We used a machine-learned model to estimate what the named method would give for every value below; these are not calculations or measurements. Some random noise has been added.

The pair dissociation energy (energy needed to split the neutral pair into isolated neutral defects) that estimated HSE06 assigns to F occupying one S site paired with one Hf atom adsorbed on the sheet at nearest-neighbour distance in monolayer MoS2 is 3.1 eV.
The entry for Al2O3 (C2/m) containing H at a site normally held by O and Ca on the Al sublattice as nearest neighbours records the estimated HSE06 pair stabilization energy (energy saved by combining two neutral defects into a neutral complex) as 1.3 eV.
The entry for one Au atom in place of a host W atom and an adsorbed Cl atom in adjacent positions in the monolayer WSe2 lattice records the estimated HSE06 pair binding energy (neutral charge states, negative if unbound) as 1.1 eV.
Estimated neutral-pair binding energy (positive when the pair is more stable than its separate neutral parts) for one Ag atom in place of a host Mo atom and a single vanadium adatom on neighbouring sites in monolayer MoSe2 (estimated HSE06): 2.86 eV.
The pair binding energy (energy of the isolated neutral defects minus that of the neutral pair) obtained with estimated HSE06 for 3C-SiC with one Ru atom in an interstitial position sitting right next to substitutional Y on the Si site is 1.3 eV.
The estimated HSE06 value of the binding energy (drop in energy from two distant neutral defects to one neutral pair) for Ga2O3 (C2/m) with substitutional H on the O site sitting right next to a single Te atom replacing O is -0.4 eV.
Applied to substitutional In on the Sn site next to the Zn interstitial in SnO2, estimated HSE06 gives the pair binding strength (energy by which the neutral pair lies below its separate neutral constituents) as about 3.1 eV.
For interstitial F immediately neighbouring the Sc_Si substitutional defect in α-quartz SiO2, estimated HSE06 gives the binding energy (neutral pair relative to its separate neutral parts, positive if bound) as 1.0 eV.
With the estimated HSE06 functional, the pair dissociation energy (energy needed to split the neutral pair into isolated neutral defects) for an adsorbed Zr atom with a single Ag adatom as its nearest neighbour in monolayer MoSe2 works out to about 2.31 eV.
For monolayer WSe2 in which the V_Se defect has captured an adsorbed Cr atom, the estimated HSE06 binding energy (neutral pair relative to its separate neutral parts, positive if bound) is 1.9 eV.
Based on estimated HSE06, the neutral-pair binding energy (positive when the pair is more stable than its separate neutral parts) for the Cl_i defect paired with the Te-on-O substitution at nearest-neighbour distance in ZrSiO4 is estimated at 2.2 eV.
For polar orthorhombic HfO2 with Be occupying one Hf site sitting right next to P on the O sublattice, the binding energy (drop in energy from two distant neutral defects to one neutral pair) expected from estimated HSE06 is 4.30 eV.
As for the Cr interstitial and Sb on the As sublattice side by side in zinc-blende AlAs, the pair binding energy (energy of the isolated neutral defects minus that of the neutral pair) with estimated HSE06 comes out at 0.35 eV.
For P occupying one Mo site with one Co atom in place of a host Te atom as its nearest neighbour in monolayer MoTe2, the estimated HSE06 pair dissociation energy (energy needed to split the neutral pair into isolated neutral defects) is 2.0 eV.
Question: For the Ga_Mo substitutional defect with one S atom adsorbed on the sheet as its nearest neighbour in monolayer MoSe2, what is the neutral-pair binding energy in estimated HSE06? Answer: 0.71 eV.
The complex binding energy (sum of the two neutral formation energies minus that of the neutral pair) that estimated HSE06 assigns to one Zn atom in place of a host Sc atom immediately neighbouring interstitial Pd in Sc2O3 (Ia-3) is 5.0 eV.
